Rough figures, taken from calculations and perturbed at random.

Estimated metastable donor ionization energy (0/+) for a nitrogen-on-carbon substitution neighboring a fluorine-on-carbon substitution in 4H-silicon carbide (P6₃mc, no. 186) (approximate HSE06): 1.78 eV.
Based on approximate HSE06, the metastable (3+/4+) level's depth below the conduction band minimum for a chlorine-on-oxygen substitution neighboring a carbon-on-oxygen substitution in beta-gallium oxide (C2/m, no. 12) is estimated at 2.46 eV.
In the case of an indium-on-zinc substitution neighboring an aluminum-on-zinc substitution in ZnSe (zinc selenide), the metastable (+/2+) level's depth below the conduction band minimum from approximate HSE06 is 0.47 eV.
The approximate HSE06 result for the metastable donor ionization energy (0/+) of Zr on Sc's site next to a vacancy of Sc in cubic Sc2O3 (Ia-3) (remark: the host may rearrange around Zr_Sc–v_Sc(+1)) is 4.00 eV.
Note on a hydrogen interstitial neighboring a nitrogen-on-oxygen substitution in hexagonal lanthanum oxide (P-3m1, no. 164): metastable (2−/−) level's depth below the conduction band minimum with approximate HSE06 is about 1.93 eV.
System: Ba on Hf's site next to Mg on Hf's site in monoclinic HfO2 (P21/c) (remark: the host may rearrange around Ba_Hf–Mg_Hf(-2)); functional: approximate HSE06; metastable (2−/−) level's depth below the conduction band minimum: about 4.5 eV.
We consider Al on Hf's site next to C on O's site in HfZrO4 (Pc, an ordered alloy), for which the approximate HSE06 metastable (3−/2−) level's depth below the conduction band minimum is about 2.6 eV.
Property: metastable (3+/4+) level's depth below the conduction band minimum; system: N on O's site next to Ti on Ga's site in β-Ga2O3 (C2/m) (remark: N_O–Ti_Ga(+4) may not be converged); approximate HSE06 value: about 3.1 eV.
According to approximate HSE06, the metastable (2−/−) level's depth below the conduction band minimum for Mg on Zr's site next to Y on Zr's site in monoclinic ZrO2 (P21/c) equals 3.04 eV.
Within the approximate HSE06 approximation, the metastable donor ionization energy (0/+) for the oxygen self-interstitial neighboring a titanium-on-gallium substitution in β-gallium oxide takes the value 1.65 eV.
The metastable (−/0) level's depth below the conduction band minimum obtained with approximate HSE06 for a silicon-on-yttrium substitution in bixbyite yttrium oxide is 1.29 eV.
We consider Mg on Ti's site next to a vacancy of Sr in tetragonal SrTiO3 (I4/mcm) (remark: sensitive to the host's soft mode; the perfect host can distort, which the reference lacks), for which the approximate HSE06 metastable (2−/−) level's depth below the conduction band minimum is about 2.69 eV.
Based on approximate HSE06, the metastable (5−/4−) level's depth below the conduction band minimum for a zirconium–oxygen divacancy in HfZrO₄ (HZO) (Pc, no. 7, an ordered alloy) is estimated at about -0.30 eV.
What does approximate HSE06 give for the metastable (2+/3+) level's depth below the conduction band minimum of a nitrogen-on-oxygen substitution neighboring a fluorine-on-oxygen substitution in quartz-type germanium dioxide (remark: the host may rearrange around F_O–N_O(+3); F_O–N_O(+3) may not be converged)? 4.78 eV.
The approximate HSE06 metastable donor ionization energy (0/+) for In on Ga's site next to interstitial F in wurtzite GaN (P63mc) (remark: In_Ga–F_i(+1) is lower with its parts further apart; In_Ga–F_i can rearrange into a lower defect; the host may rearrange around In_Ga–F_i(+1)) is about 2.74 eV.
